crystal, space group, system, method, remark, result
monoclinic Pa4CaSr7Br32, "C2/m, no. 12", -, ML-DFT-HSE06, -, predicted VBM–CBM gap 2.70 eV
amorphous SiO2/HfO2 with an oxide layer of 75% La and 25% Ti, -, -, ML-DFT-r2SCAN, a learned potential made the glass; this method failed a lab check; the HfO2 is largely crystalline, threshold-voltage change (ΔVTH) -0.496 V
orthorhombic AlGa2P3, "Cmc21, no. 36", -, ML-r2SCAN+rVV10, -, CBM effective mass 0.38 mₑ
orthorhombic Al2ScLuO6, "Pmn21, no. 31", -, ML-DFT-r2SCAN, -, CBM effective mass 4.6 mₑ
orthorhombic Sc3SbS6, "Cmc21, no. 36", antisite antimony on the scandium sublattice, ML-DFT-HSE06, further charges may be stable, (0/+1) defect level above the top of the valence band 0.38 eV
tetragonal VTiSi, "P4/nmm, no. 129", -, "ML-r2SCAN, from the Fermi surface", -, ⟨ωp⟩ 3.72 eV
CsNbSe3, P21, "neutral Se vacancy, Se-rich", ML-r2SCAN+rVV10, -, defect formation enthalpy ΔHf 1.80 eV
monoclinic Ga4Si3As3N13, "P21, no. 4", -, ML-DFT-r2SCAN, -, formation energy -0.47 eV/atom
NiSi2(110)/1L α-In2Se3 (octahedral In down), -, -, ML-r2SCAN+rVV10, -, work per unit area to rigidly separate the interface 0.71 J/m²
PdHf8, Cmcm, (201) surface, ML-DFT-PBEsol, -, surface energy γ 2.02 J/m²
orthorhombic AlLiAs4(100) surface, "F222, no. 22", -, ML-r2SCAN+rVV10, -, ionization potential (IP) 4.75 eV
Y3Au2/diamond(111) interface, -, -, ML-r2SCAN with HSE06 band edges, this method failed a lab check, electron Schottky barrier 4.12 eV
Ge(SeO4)2, P2/m, -, ML-r2SCAN+rVV10, -, mh 6.1 mₑ
triclinic Ir3Ta2Mg2, "P1, no. 1", -, ML-DFT-r2SCAN, -, predicted VBM–CBM gap 0.00 eV
orthorhombic Tm6Ra4O13, "Iba2, no. 45", -, ML-DFT-r2SCAN, -, r2SCAN-calculated ε_inf 3.93
amorphous Ge0.21Sb0.35Se0.44, -, -, ML-r2SCAN+rVV10, a learned potential made the glass, E_form -0.08 eV/atom
interface of InSb0.0625As0.9375 with AlAs on In0.47Al0.53As(001), -, -, ML-HSE06+SOC, this method failed a lab check, valence-band offset (InAs0.9375Sb0.0625 minus AlAs) 0.67 eV
Ni5PbSe, P4/mmm, -, ML-DFT-r2SCAN, -, plasma frequency 3.28 eV
palladium containing dissolved mercury at 800 kelvin, -, -, ML-DFT-r2SCAN, -, segregation free energy at grain boundaries (ΔF_seg) -0.22 eV
trigonal GaBiTeO6, "P312, no. 149", "manganese incorporated on the gallium sublattice, in the growth that favours it most", ML-r2SCAN with HSE06 band edges, further charges may be stable, defect formation enthalpy with the Fermi energy at midgap -0.08 eV
triclinic NaAcS2O8, "P-1, no. 2", oxygen interstitial, ML-DFT-HSE06, further charges may be stable, (0/+1) defect level above the top of the valence band 1.67 eV
monoclinic K3InAs2O8, "C2/m, no. 12", "oxygen interstitial, in the growth that favours it most", ML-r2SCAN with HSE06 band edges, further charges may be stable, defect formation enthalpy with the Fermi energy at midgap 2.70 eV
Rb2Sm2MnFe3O11, P1, -, ML-DFT-r2SCAN, 4f levels left out, predicted VBM–CBM gap 0.00 eV
cubic PtRb2H6, "Fm-3m, no. 225", -, ML-DFT-r2SCAN, -, G-modulus 6.9 GPa